Yes — the room-temperature ML-estimated forbidden gap of CdS0.9Se0.1 is 2.30 electronvolts.